# ML estimates for possibly hypothetical materials (not first-principles results)

With ML-r²SCAN, we obtain for PdPb2 on AlGaAs2(110) an energy per unit interface area of 0.72 J m-2.
With an ML model of a dielectric-dependent hybrid with spin–orbit coupling, we obtain for PbTiO3/YGa0.75Lu0.25O3, pseudomorphic on K0.5Ag0.5SbO3(001) (remark: this method failed a lab check) a VBO (PbTiO3 − YGa0.75Lu0.25O3) of 1.13 eV.
Calculations on In9Ni4Mg11 (space group Cmmm) with ML-r²SCAN yield an unscreened plasma frequency of 5.05 eV.
With ML-r2SCAN+rVV10, we obtain for CaI2(0001) on top of PbClF(001) (remark: this method failed a lab check) a separation work of 0.20 J m-2.
Calculations on monolayer GeS supported on Ag(110) with ML-r2SCAN+rVV10 with HSE06 band edges (remark: this method failed a lab check) yield an n-type barrier height of 0.79 eV.
With ML-r²SCAN, we obtain for MoNbSrKO6 (space group Fddd) a heat of formation of -2.72 eV atom⁻¹.
With ML-r2SCAN+rVV10, we obtain for BeZn2CdTe4 (space group P21/c) a predicted band-gap energy of 2.08 eV.
Calculations on As on Se's site in Ba3P2Se8 (space group P21/c) with ML-r2SCAN+rVV10 with HSE06 band edges (remark: further charges may be stable) yield a donor level (+/0) above E_v of 0.64 eV.
Calculations on the (102) surface of Nb2Mo18RhW3 (space group P4/mmm) with ML-r²SCAN yield an E_surf of 3.16 J m-2.
With ML-r²SCAN, we obtain for Ir5SbSe3 (space group Pc) a predicted band-gap energy of 0.00 eV.
With ML-r²SCAN, we obtain for Au3LaGe2 (space group C2/m) a heat of formation of -0.52 eV atom⁻¹.
Calculations on silicon dissolved at low concentration in body-centered cubic Al with ML-r²SCAN yield a solution enthalpy referenced to the pure solute element of 0.73 eV.
Calculations on amorphous Hf64In27Zr9 oxide with ML-r2SCAN with HSE06's shift (remark: a learned potential made the glass; this method failed a lab check) yield a predicted optical gap E_opt from Tauc extrapolation of 4.49 eV.
Calculations on the interface between Al0.6Ge0.4O0.38N0.88 and GaN with ML-r2SCAN with hybrid band edges (remark: a learned potential made the glass; this method failed a lab check) yield a conduction-band offset ΔE_c (Al0.6Ge0.4O0.38N0.88 relative to GaN) of 1.04 eV.
Calculations on Ni2Co3 (space group P4/mmm) with ML-r²SCAN yield an unscreened plasma frequency of 6.91 eV.
Calculations on TiV(PO4)3 (space group R3c) with ML-r2SCAN+U and HSE06 yield a static dielectric constant ε_0 of 18.3.
With ML-r2SCAN+D4, we obtain for Mo4Nb2TiC4 (space group P2/m) a K_0 of 269 GPa.
With ML-r2SCAN with HSE06 band edges, we obtain for fluorine incorporated on the oxygen sublattice in calcium ferrite-type Sc2SrO4 (remark: further charges may be stable) a donor level (+/0) above E_v of 5.02 eV.
With an ML model of the study of adsorption in HSE06+D4 (starting from r2SCAN's structures), we obtain for the (31-1) Mn3Te4 surface (space group C2/m) a HSE06+D4 adsorption energy of hydrogen of 0.36 eV.
With ML-r2SCAN+rVV10, we obtain for a film of Ce(001) on Mo-terminated Mo2B(001) (remark: this method failed a lab check) an ideal work of separation (W_sep) of 3.52 J m-2.
With ML-r²SCAN, we obtain for Co6TaNi (space group Fm-3m) a K_0 of 210 GPa.
With ML-r²SCAN, we obtain for AlCd2Ga7S14 (space group P4mm) a high-frequency dielectric constant of 4.97.
With ML-r2SCAN with HSE06 band edges, we obtain for oxygen incorporated on the fluorine sublattice in RhF3 (space group R-3c) (remark: further charges may be stable) a donor level (+/0) above E_v of 0.64 eV.
Calculations on the (010) MoLa2O5 surface (space group Pnma) (from the bulk band edges) with ML-HSE06 yield an ionization energy of 3.91 eV.
With ML-r2SCAN+rVV10, we obtain for Gd2NiC4IBr4O6 (space group P-1) a conduction-band effective mass of 25.7 mₑ.
Calculations on In0.875Ga0.125As0.4375P0.5625/Si, pseudomorphic on InP(001) with ML-HSE06 with spin–orbit coupling (remark: this method failed a lab check) yield a VBO (In0.875Ga0.125As0.4375P0.5625 − Si) of -0.20 eV.
With ML-r²SCAN, we obtain for NbBa3KO6 (space group P2/c) (at a temperature of 300 K) an isotopically pure κ_ph of 2.08 W/m·K.
With ML-r²SCAN, we obtain for the (110) NiV3P4 surface (space group P42/mnm) a work function φ of 4.82 eV.
Calculations on Zn0.875Mg0.125Se/Hg0.125Zn0.875Se0.1875Te0.8125 on ZnTe(001) with ML-HSE06 with spin–orbit coupling (remark: this method failed a lab check) yield a CBO (Hg0.125Zn0.875Se0.1875Te0.8125 − Zn0.875Mg0.125Se) of 0.30 eV.
Calculations on the (11-20) Zr5Mo3N8 surface (space group R-3m) with an ML model of the study of adsorption in HSE06 (starting from r2SCAN+rVV10's structures) yield an energy of hydrogen adsorption with the Heyd–Scuseria–Ernzerhof (HSE06) functional of -0.85 eV.
With ML-HSEsol, we obtain for Cd8Mg7PbTe8Se8 (space group P1) a heat of formation of -0.85 eV atom⁻¹.
With an ML model of the study of adsorption in HSE06 (starting from r2SCAN's structures), we obtain for the (0001) surface of La3Ga5SiO14 (space group P3) an E_ads of NH3 (HSE06) of -1.13 eV.